# Predictions of a model fitted to DFT for known or invented materials (not calculations)

With ML-r2SCAN meta-GGA, we obtain for amorphous Sb76Al16La8 oxide (remark: a learned potential made the glass) a formation energy of -2.1 eV/atom.
With ML-r2SCAN meta-GGA, we obtain for glassy Si-Al-Ti-O (cation ratio Si:Al:Ti = 85:14:1) (remark: a learned potential made the glass) a formation energy of -2.9 eV/atom.
Calculations on glassy Si-Sr-Al-O (cation ratio Si:Sr:Al = 60:27:13) with ML-r2SCAN meta-GGA (remark: a learned potential made the glass) yield a formation energy of -3.1 eV/atom.
With ML-r²SCAN+D3, we obtain for glassy Se-Sb-Ge (10 at.% Sb and 8 at.% Ge, balance Se) (remark: a learned potential made the glass) a formation energy of 0.0 eV/atom.
With ML-r2SCAN meta-GGA, we obtain for glassy Si26.6Ta4.9Sc3.5O53.3N11.7 (remark: a learned potential made the glass) a formation energy of -2.6 eV/atom.
With ML-r²SCAN+D3, we obtain for amorphous Ge17As6Se77 (remark: a learned potential made the glass) a formation energy of -0.1 eV/atom.
Calculations on glassy As-Se-S-Si (15 at.% Se, 15 at.% S and 4 at.% Si, balance As) with ML-r²SCAN+D3 (remark: a learned potential made the glass) yield a formation energy of 0.0 eV/atom.
Calculations on amorphous Si45Y42Al13 oxide with ML-r2SCAN meta-GGA (remark: a learned potential made the glass) yield a formation energy of -3.3 eV/atom.
Calculations on glassy Te33.7Mg1.4O57.1N7.8 with ML-r2SCAN meta-GGA (remark: a learned potential made the glass) yield a formation energy of -1.4 eV/atom.
Calculations on glassy Si26.4Al9.8Sc1.5O47.3N14.9 with ML-r2SCAN meta-GGA (remark: a learned potential made the glass) yield a formation energy of -2.5 eV/atom.
With ML-r2SCAN meta-GGA, we obtain for glassy Si21Ti13Sr2.2O51.1N12.8 (remark: a learned potential made the glass) a formation energy of -2.6 eV/atom.
With ML-r2SCAN meta-GGA, we obtain for glassy (La0.62Ga0.38)2O3 (remark: a learned potential made the glass) a formation energy of -3.1 eV/atom.